Formula, Theory, Density [g/cm³]
amorphous Si42Al26Ta22Y10 oxynitride with 5% N, an ML model of a learned potential, 3.96
amorphous Si61Al39 oxynitride with 13% N, an ML model of a learned potential, 2.55
a-SnAsTe (atomic ratio Sn:As:Te = 42:10:48), an ML model of a learned potential, 5.79
a-LaGeS (atomic ratio La:Ge:S = 8:20:72), an ML model of a learned potential, 2.77